Estimates for ideal, clean interfaces

Calculations on YF₃(001) with an Ag(001) overlayer with estimated r2SCAN+rVV10 (remark: this method failed a lab check: a work of adhesion's change between two substrates) yield a work of separation W_sep of 0.55 J/m².
With estimated r2SCAN+rVV10, we obtain for I41/amd YSi2(101) on Pnma YCuS2(101) (remark: this method failed a lab check: work of separation) a work of separation W_sep of 1.61 J/m².